* lanthanum titanium germanide La3Ti2Ge18 (space group Fd-3m): ML-r²SCAN mean linear CTE at 300 K 14.4 10⁻⁶/K
* Ba-Sr-Mg-In compound Ba2Sr4Mg7In (space group P63/mmc): ML-r2SCAN, quasi-harmonic to first order r²SCAN orientation-averaged coefficient of linear thermal expansion at 300 K 20.2 10⁻⁶/K
* PdSe2 (palladium diselenide) (space group P-3m1): ML-r2SCAN+rVV10 mean linear CTE at 300 K 11.0 10⁻⁶/K
* copper radium oxide CuRaO3 (space group Pm-3m): ML-r2SCAN, quasi-harmonic to first order r²SCAN orientation-averaged coefficient of linear thermal expansion at 300 K 17.8 10⁻⁶/K
* Ca-Mn-Ga compound CaMn3Ga2 (space group Pmn21): ML-r2SCAN+rVV10, quasi-harmonic to first order r²SCAN orientation-averaged coefficient of linear thermal expansion at 300 K 16.0 10⁻⁶/K
* CoRhPt6 (space group P4/mmm): ML-r2SCAN, quasi-harmonic to first order r²SCAN orientation-averaged coefficient of linear thermal expansion at 300 K 9.7 10⁻⁶/K
* FeB2 (iron diboride) (space group P6/mmm): ML-r2SCAN, quasi-harmonic to first order r²SCAN orientation-averaged coefficient of linear thermal expansion at 300 K 7.5 10⁻⁶/K
* K16Te2As4P (space group Immm): ML-r2SCAN+rVV10 mean linear CTE at 300 K 27.6 10⁻⁶/K
* calcium tantalum oxide CaTa4O9 (space group P-1): ML-r2SCAN+U mean linear CTE at 300 K 4.8 10⁻⁶/K
* Sr-Al-Pd compound Sr4AlPd7 (space group R-3m): ML-r²SCAN mean linear CTE at 300 K 14.4 10⁻⁶/K
* Ag2Bi2MoO8 (space group P3): ML-r2SCAN, quasi-harmonic to first order r²SCAN orientation-averaged coefficient of linear thermal expansion at 300 K 11.2 10⁻⁶/K
* zirconium titanium molybdenum carbide ZrTi2Mo3C6 (space group Ibca): ML-r2SCAN, quasi-harmonic to first order r²SCAN orientation-averaged coefficient of linear thermal expansion at 300 K 6.2 10⁻⁶/K
* silver magnesium tin sulfide Ag2MgSnS4 (space group I-4): ML-r²SCAN mean linear CTE at 300 K 5.3 10⁻⁶/K
* Bi7Zr4SbC10 (space group P3m1): ML-r²SCAN mean linear CTE at 300 K 8.6 10⁻⁶/K
* cobalt bismuth arsenide Co8BiAs7 (space group F-43m): ML-r²SCAN mean linear CTE at 300 K 9.9 10⁻⁶/K
* Cu-Al compound Cu6Al5 (space group Cmmm): ML-r2SCAN, quasi-harmonic to first order r²SCAN orientation-averaged coefficient of linear thermal expansion at 300 K 15.9 10⁻⁶/K